Rough figures, taken from calculations and perturbed at random.

The transition level above valence band (-3/-5) for Ga on Hf's site next to Mg on Hf's site in HfZrO4 (Pc, an ordered alloy) (remark: some electrons of Ga_Hf–Mg_Hf(-5) may be the host's own; Ga_Hf–Mg_Hf(-5) may not be converged; the host may rearrange around Ga_Hf–Mg_Hf(-5)), according to approximate r²SCAN, is 4.60 eV.
Approximate r²SCAN predicts the binding energy (positive if they attract) (Al_Ge(-1) + v_O(0) → Al_Ge–v_O(-1)) for a defect pair of Al replacing Ge and a vacancy on the O sublattice (Al_{Ge}–V_{O}) in α-quartz germanium(IV) oxide to be about 0.08 eV.
Note on vacancy-assisted diffusion of substitutional Si on Cu sites in copper: solute-vacancy binding energy (positive if they attract) with approximate r²SCAN is about 0.2 eV.
If approximate HSE06 is used for a defect pair of Si replacing As and a vacancy on the Ga sublattice (Si_{As}–V_{Ga}) in gallium monoarsenide (remark: Si_As–v_Ga can rearrange into a lower defect; v_Ga can rearrange into a lower defect), the resulting binding energy (positive if they attract) (Fermi level at the conduction band's bottom) is about -0.6 eV.
Checked the approximate HSE06 binding energy (positive if they attract) (Fermi level at the conduction band's bottom) for S on O's site next to Y on Hf's site in monoclinic HfO2 (P21/c) (remark: a level of S_O–Y_Hf may be missing) and got 0.31 eV.
Using approximate HSE06, we find that the partition energy (inside In0.5Ga0.5As less inside InP) for S in place of As or P at the interface of In0.5Ga0.5As on InP(001) (1.43×10¹⁴ per cm²) is about 0.0 eV.
As for substitutional Fe on the Ga or In site at the In0.25Ga0.75N/GaN(0001) heterointerface (2.85×10¹⁴ per cm²) (remark: a nearly equal site gives another shift), the partition energy (inside In0.25Ga0.75N less inside GaN) with approximate HSE06 comes out at 0.02 eV.
With exchange and correlation described by approximate r²SCAN (VASP, relaxed), the segregation energy from the bulk for the As-for-Si substitution in layer 1 of a-Ti0.50Si0.50/Si interface sample 10 (site 2, NN: 2 Ti + 2 Si) is about -1.0 eV.
Density functional theory with approximate r²SCAN (VASP, relaxed) puts the segregation energy from the bulk for In for Si in plane 2 (site 1, with 4 Si as neighbours) at a contact of amorphous Ti0.33Si0.67 on Si, sample 3 at -0.52 eV.
With the approximate r²SCAN functional, the partition energy (inside Al0.25Ga0.75As less inside GaAs) for substitutional Be on the Al or Ga site at the Al0.25Ga0.75As/GaAs(001) heterointerface (1.56×10¹⁴ per cm²) works out to about 0.1 eV.
The approximate r²SCAN+rVV10 with HSE06 band edges prediction for the electron barrier from the lower sheet into the upper of PdS2 on WS2 is -0.29 eV.
